Estimates for ideal, clean interfaces

Q: What does ML-r2SCAN+rVV10 give for P6/mmm ThNi2(10-11) on P-3m1 PtTe2(0001)?
A: The W_sep is 1.7 J m-2.

Q: What does ML-r2SCAN+rVV10 give for LiPd(10-10) on Ni3N(10-11)?
A: The W_sep is 3.6 J m-2.

Task: estimate the ML-r2SCAN+rVV10 result for YB4(001) on Rb2PtS2(001) (remark: this method failed a lab check: work of separation).
Answer: W_sep 1.2 J m-2

Task: estimate the ML-r2SCAN+rVV10 result for Pm-3m TbMg(100) on P4/nmm SrHCl(001) (remark: this method failed a lab check: work of separation).
Answer: W_sep 0.5 J m-2

Task: estimate the ML-r2SCAN+rVV10 result for CdCl2(0001) on GaF3(01-12).
Answer: W_sep 0.2 J m-2

Q: What does ML-r2SCAN+rVV10 give for SiTe2(0001) on TaS3(10-1)?
A: The W_sep is 0.2 J m-2.

Q: What does ML-r2SCAN+rVV10 give for InP(100) on MgGeO3(110)?
A: The W_sep is 0.6 J m-2.

Task: estimate the ML-r2SCAN+rVV10 result for Sr(0001) on Ti6O(0001).
Answer: W_sep 1.8 J m-2

Task: estimate the ML-r2SCAN+rVV10 result for NdOBr(001) on TiNiSn(110).
Answer: W_sep 0.5 J m-2

Task: estimate the ML-r2SCAN+rVV10 result for InSb(110) on BeO(11-20).
Answer: W_sep 0.3 J m-2

Task: estimate the ML-r2SCAN+rVV10 result for Re(0001) on Mg-ended MgB2(0001) (aluminium diboride structure) (remark: this method has passed no lab check, and failed one on pairs that react).
Answer: W_sep 3.2 J m-2

Q: What does ML-r2SCAN+rVV10 give for Hf2Te(100) on Sr3Ti2O7(001) (remark: this method failed a lab check: work of separation)?
A: The W_sep is 1.1 J m-2.